Machine-learning estimates, not calculations

[estimated HSE06] polar orthorhombic HfO2 (Pca21), interstitial Hf atom and Re on the Hf sublattice side by side: fixed-charge binding energy (q = -7) = 0.65 eV